Surrogate-model predictions for possibly hypothetical materials (not calculations).

La5Al2Si (I4/mcm) | ML-r2SCAN | cohesive energy 4.37 eV/atom
BaSr2CaNi (P4/mmm) | ML-r2SCAN | cohesive energy 2.45 eV/atom
LiVO2(IO3)2 (P21/c) | ML-r2SCAN | cohesive energy 3.85 eV/atom
Mg3La2GeSn3 (P-62m) | ML-r2SCAN | cohesive energy 3.52 eV/atom
Zr5O (I4/m) | ML-r2SCAN | cohesive energy 6.20 eV/atom
SrCa3La2Ni4 (Cm) | ML-r2SCAN | cohesive energy 3.53 eV/atom
BaAu3In2 (Cmcm) | ML-r2SCAN | cohesive energy 3.39 eV/atom
Hf3TeO5 (P31m) | ML-r²SCAN+rVV10 | cohesive energy 7.30 eV/atom